* (110)-oriented tetragonal AlBP2 surface in I-42d: ML-r2SCAN+rVV10 surface energy γ 1.44 J m⁻²
* orthorhombic SrSnO3 (010) on a tetragonal Ba4As2O (001) substrate: ML-r2SCAN+rVV10 with HSE06 band edges E_v(SrSnO3) - E_v(Ba4As2O) -3.30 eV